the KNbO3/PbHf0.5Ge0.5O3 heterojunction, coherently strained to (001)-oriented BaTiO3 was studied in an ML model of a dielectric-dependent hybrid + spin-orbit coupling (remark: this method failed a lab check), where its hole barrier from the first layer into the second equals -0.71 eV.
SnHgSrS4 (Ama2, orthorhombic) was studied in an ML model of an optimally tuned hybrid with spin-orbit coupling, where its estimated band gap equals 3.25 eV.
Within ML-r2SCAN, Na3PaS4 (P2/c) is found to have a mean electron effective mass of 20.7 electron masses.
Within ML-r2SCAN+rVV10, a film of Re(0001) on CoSi2(110) (remark: this method failed a lab check) is found to have a work of separation of 4.66 J/m².